Estimates from a network trained on simulations:

With ML-r2SCAN, we obtain for TeO2F2 in Pm-3n an electronic permittivity of 3.0.
Calculations on Sr3Lu6Pb2O14 in P31 with ML-r2SCAN yield an electronic permittivity of 4.4.
With ML-HSE06, we obtain for CsRbSiTe3 in P-1 an electronic permittivity of 4.4.
With ML-r2SCAN, we obtain for AgGaAs2O7 in C2 an electronic permittivity of 3.7.
With ML-HSE06, we obtain for C14H19NO2 in P21 an electronic permittivity of 2.6.
Calculations on Zn5Fe2O8 in R3m with ML-HSE06 yield an electronic permittivity of 4.1.
With ML-HSE06, we obtain for PbHo2S4 in Pnma an electronic permittivity of 6.8.
Calculations on Ba4HfSb4 in P42/nmc with ML-r2SCAN yield an electronic permittivity by r2SCAN of 8.